Surrogate-model predictions

## ordered Hf0.5Zr0.5O2 (Pc), defect pair of yttrium on the zirconium site and an interstitial lithium atom (Y_Zr–Li_i), an ordered alloy
ML-estimated HSE results
binding energy of the complex for Fermi level at the host's own trapped hole's level (energy released on pairing): 0.02 eV

## wurtzite zinc monoxide (P63mc), defect pair of phosphorus on the oxygen site and selenium on the oxygen site (PO–SeO)
ML-HSE results
remark: shallow levels aren't counted
(2+/3+) triple donor level above the valence band: 0.33 eV

## diamond cubic elemental silicon (Fd-3m), defect pair of a substitutional arsenic impurity and an interstitial copper atom (As_Si–Cu_i)
estimated HSE results
binding energy of the complex for (As_Si–Cu_i)^+ from As_Si^+ + Cu_i^0 (energy released on pairing): 0.04 eV

## sinoite (disilicon dinitride oxide), defect pair of fluorine on the nitrogen site and an interstitial manganese atom (F_N–Mn_i)
surrogate HSE results
binding energy of the complex for (F_N–Mn_i)^3+ from F_N^2+ + Mn_i^+ (energy released on pairing): -1.27 eV

## molybdenite (moly disulfide) (P63/mmc), defect pair of titanium on the molybdenum site and zinc on the molybdenum site (TiMo–ZnMo)
surrogate HSE results
binding energy of the complex for (Ti_Mo–Zn_Mo)^- from Ti_Mo^- + Zn_Mo^0 (energy released on pairing): 0.61 eV

## B1 magnesium monoxide, defect pair of an interstitial cobalt atom and an interstitial nitrogen atom (Co_i–N_i)
ML-HSE results
remark: shallow levels aren't counted
(2-/-) double acceptor level below the conduction band: 0.17 eV

## wurtzite gallium mononitride (P63mc), defect pair of phosphorus on the gallium site and strontium on the gallium site (PGa–SrGa)
ML-predicted HSE results
binding energy of the complex for Fermi energy at the valence band edge (energy released on pairing): 0.55 eV

## rutile tin(IV) oxide, defect pair of hafnium on the tin site and nitrogen on the oxygen site (HfSn–NO)
ML-predicted HSE results
binding energy of the complex for (Hf_Sn–N_O)^3+ from Hf_Sn^0 + N_O^3+ (energy released on pairing): 0.47 eV

## 2H-tungsten(IV) selenide (P63/mmc), defect pair of an interstitial iron atom and an interstitial oxygen atom (Fe_i–O_i)
ML-predicted HSE results
binding energy of the complex for (Fe_i–O_i)^+ from Fe_i^+ + O_i^0 (energy released on pairing): 0.34 eV

## zinc-blende Si0.5Ge0.5, defect pair of bismuth on the silicon site and an interstitial hydrogen atom (Bi_Si–H_i), an ordered alloy
ML-HSE results
remark: shallow levels aren't counted
(0/2+) transition level above the valence band: 0.02 eV

## HfO2 (Pca21), La on Hf's site next to interstitial Fe
ML-HSE results
binding energy of the complex for (La_Hf–Fe_i)^+ from La_Hf^- + Fe_i^2+ (energy released on pairing): 0.64 eV

## anatase TiO2 (I41/amd), As on Ti's site next to interstitial Cu
surrogate HSE results
binding energy of the complex for (As_Ti–Cu_i)^4+ from As_Ti^+ + Cu_i^3+ (energy released on pairing): 0.05 eV

## wurtzite AlN (P63mc), Ca on Al's site next to Sc on Al's site
surrogate HSE results
remark: shallow levels aren't counted
(-/0) acceptor level below the conduction band: 4.52 eV

## zinc-blende indium monophosphide, defect pair of a vacant phosphorus site and an interstitial chromium atom (Va_P–Cr_i)
ML-estimated HSE results
remark: shallow levels aren't counted
(+/2+) double donor level above the valence band: 0.34 eV

## 4H-carborundum (P63mc), defect pair of aluminum on the silicon site and fluorine on the carbon site (AlSi–FC)
surrogate HSE results
binding energy of the complex for neutral pair from neutral constituents (energy released on pairing): 4.09 eV

## rutile GeO2 (P42/mnm), vacancy of Ge next to interstitial Co
ML-predicted HSE results
binding energy of the complex for neutral pair from neutral constituents (energy released on pairing): 7.28 eV

## Cu2O (Pn-3m), interstitial F next to interstitial Fe
estimated HSE results
remark: shallow levels aren't counted
(0/+) donor level below the conduction band: 1 eV

## wurtzite beryllium monoxide, defect pair of germanium on the beryllium site and lanthanum on the beryllium site (GeBe–LaBe)
surrogate HSE results
binding energy of the complex for neutral pair from neutral constituents (energy released on pairing): 1.23 eV

## ceria (CeO2) (Fm-3m), Ca on Ce's site next to W on Ce's site
ML-HSE results
binding energy of the complex for (Ca_Ce–W_Ce)^0 from Ca_Ce^2- + W_Ce^2+ (energy released on pairing): 0.86 eV

## theta-Al2O3 (C2/m), S on O's site next to interstitial Cr
ML-predicted HSE results
remark: shallow levels aren't counted
(2+/3+) triple donor level above the valence band: 0.95 eV

## hexagonal lanthanum sesquioxide (P-3m1), defect pair of tungsten on the lanthanum site and an interstitial chromium atom (W_La–Cr_i)
ML-estimated HSE results
remark: shallow levels aren't counted
(-/0) acceptor level above the valence band: 4.27 eV

## ordered crystalline indium gallium zinc oxide (P2/m), niobium hopping between interstitial positions, q = +4
ML-predicted r²SCAN results
migration barrier: 1.47 eV

## β-Ga2O3 (C2/m), Mn on Ga's site next to N on O's site
surrogate HSE results
binding energy of the complex for (Mn_Ga–N_O)^0 from Mn_Ga^0 + N_O^0 (energy released on pairing): 0.17 eV

## zinc-blende gallium monophosphide, defect pair of selenium on the phosphorus site and a vacant gallium site (SeP–VGa)
ML-estimated HSE results
remark: shallow levels aren't counted
(-/0) acceptor level above the valence band: 0.48 eV

## beta-trisilicon tetranitride (P63/m), defect pair of hafnium on the silicon site and niobium on the silicon site (HfSi–NbSi)
ML-predicted HSE results
binding energy of the complex for (Hf_Si–Nb_Si)^+ from Hf_Si^0 + Nb_Si^+ (energy released on pairing): 0.21 eV

## zinc-blende boron monoarsenide (F-43m), vacancy-assisted diffusion of substitutional manganese on boron sites, q = -1
surrogate r²SCAN results
migration barrier: 3.54 eV

## bixbyite scandium sesquioxide (Ia-3), antimony hopping between interstitial positions, q = -1
ML-estimated r²SCAN results
migration barrier: 1.27 eV

## cubic yttrium sesquioxide, defect pair of silver on the yttrium site and calcium on the yttrium site (AgY–CaY)
ML-estimated HSE results
binding energy of the complex for neutral pair from neutral constituents (energy released on pairing): 0.82 eV

## α-quartz silicon(IV) oxide, defect pair of yttrium on the silicon site and an interstitial fluorine atom (Y_Si–F_i)
ML-HSE results
remark: shallow levels aren't counted
(-/0) acceptor level above the valence band: 2.38 eV

## carbon (Fd-3m), defect pair of a substitutional silver impurity and a substitutional tin impurity (AgC–SnC)
ML-HSE results
binding energy of the complex for (Ag_C–Sn_C)^+ from Ag_C^+ + Sn_C^0 (energy released on pairing): 3.51 eV

## monoclinic zirconium(IV) oxide, defect pair of germanium on the zirconium site and phosphorus on the oxygen site (GeZr–PO)
estimated HSE results
binding energy of the complex for (Ge_Zr–P_O)^3- from Ge_Zr^2- + P_O^- (energy released on pairing): 0.11 eV

## zinc-blende GaAs (F-43m), F on As's site next to interstitial H
ML-predicted HSE results
binding energy of the complex for (F_As–H_i)^- from F_As^0 + H_i^- (energy released on pairing): 1.51 eV